Estimated by a model fitted to DFT

formula  method  remark  result
BeSe (100) covered by GdVO4 (110)  estimated r²SCAN+rVV10  -  ideal work of separation (W_sep) 0.95 J/m^2
Ta3Al2C (110) covered by LaNi2 (110)  estimated r²SCAN+rVV10  -  ideal work of separation (W_sep) 3.83 J/m^2
TiO2 (100) [P42/mnm] covered by SnTe (111)  estimated r²SCAN+rVV10  -  ideal work of separation (W_sep) 0.41 J/m^2
LaTaO4 (100) covered by TaIr3 (100)  estimated r²SCAN+rVV10  this method failed a lab check: work of separation  ideal work of separation (W_sep) 1.98 J/m^2
Pb(001) on Ti-ended Ti2SC(0001) (211 MAX structure)  estimated r²SCAN+rVV10  this method has passed no lab check, and failed one on pairs that react  separation work 2.48 J/m^2
cubic SrZrO3 (110) covered by Sr3SiO (001)  estimated r²SCAN+rVV10  -  ideal work of separation (W_sep) 0.74 J/m^2
Ga (010) on a MoSi2 (110) substrate  estimated r²SCAN+rVV10  this method has passed no lab check, and failed one on pairs that react  separation work 2.31 J/m^2
Pm-3m LuMg(111) on P63/mmc NiAs(10-10)  estimated r²SCAN+rVV10  -  ideal work of separation (W_sep) 3.54 J/m^2
Nd2O2Te (103) covered by SrHg (100)  estimated r²SCAN+rVV10  this method failed a lab check: work of separation  ideal work of separation (W_sep) 0.93 J/m^2
Si (110) covered by HoTl (100)  estimated r²SCAN+rVV10  this method failed a lab check: work of separation  ideal work of separation (W_sep) 3.16 J/m^2
Ho2O2Se (01-11) covered by Cu (100)  estimated r²SCAN+rVV10  this method failed a lab check: work of separation  ideal work of separation (W_sep) 1.35 J/m^2
ZnCr2O4 (110) covered by Zr2InN (0001)  estimated r²SCAN+rVV10  this method failed a lab check: work of separation  ideal work of separation (W_sep) 3.45 J/m^2
CaIr2P2 (10-10) covered by Na2Se (110)  estimated r²SCAN+rVV10  -  ideal work of separation (W_sep) 1 J/m^2
K2O (111) covered by TbZn (110)  estimated r²SCAN+rVV10  this method failed a lab check: work of separation  ideal work of separation (W_sep) 0.87 J/m^2
Mn2Au (001) covered by NbAs2 (001)  estimated r²SCAN+rVV10  -  ideal work of separation (W_sep) 3.17 J/m^2
Mo5Si3 (110) covered by Nb3Si2 (110)  estimated r²SCAN+rVV10  -  ideal work of separation (W_sep) 4.46 J/m^2
K2PdCl4 (001) covered by Rb2TeCl6 (100)  estimated r²SCAN+rVV10  -  ideal work of separation (W_sep) 0.53 J/m^2
CrB (111) covered by CuSe2 (010)  estimated r²SCAN+rVV10  -  ideal work of separation (W_sep) 1.62 J/m^2
ThTe (100) covered by VB2 (10-12)  estimated r²SCAN+rVV10  -  ideal work of separation (W_sep) 4.18 J/m^2
YbIn (110) covered by AlTi4N3 (0001)  estimated r²SCAN+rVV10  -  ideal work of separation (W_sep) 3.14 J/m^2
SrHCl (001) covered by NaCl (100)  estimated r²SCAN+rVV10  -  ideal work of separation (W_sep) 0.55 J/m^2
Cu2GeSe3 (010) covered by ZnF2 (110)  estimated r²SCAN+rVV10  -  ideal work of separation (W_sep) 0.31 J/m^2
CuZn (110) on a LiGaO2 (010) substrate  estimated r²SCAN+rVV10  this method failed a lab check: a work of adhesion's change between two substrates  separation work 1.23 J/m^2
Au (110) covered by bcc W (100)  estimated r²SCAN+rVV10  -  ideal work of separation (W_sep) 3.89 J/m^2
Ge (110) covered by Ba3As2O8 (01-12)  estimated r²SCAN+rVV10  -  ideal work of separation (W_sep) 0.76 J/m^2
CdGeAs2 (110) covered by PdTe (10-10)  estimated r²SCAN+rVV10  this method failed a lab check: work of separation  ideal work of separation (W_sep) 0.98 J/m^2
Fm-3m Fe3Si(110) on Im-3m Nb(110)  estimated r²SCAN+rVV10  -  ideal work of separation (W_sep) 4.5 J/m^2
I41/a HfGeO4(001) on Pn-3m SiC2N4(100)  estimated r²SCAN+rVV10  -  ideal work of separation (W_sep) 1.21 J/m^2
hexagonal Si3N4 (0001) covered by WB2 (0001)  estimated r²SCAN+rVV10  this method failed a lab check: work of separation  ideal work of separation (W_sep) 3.79 J/m^2
Na2PtO2 (010) covered by CaZrO3 (100)  estimated r²SCAN+rVV10  -  ideal work of separation (W_sep) 1.13 J/m^2
Fm-3m Ag(111) on Fm-3m Au(100)  estimated r²SCAN+rVV10  -  ideal work of separation (W_sep) 2.36 J/m^2
SiO2 (001) [I-42d] covered by Nd2O2Se (0001)  estimated r²SCAN+rVV10  -  ideal work of separation (W_sep) 2.27 J/m^2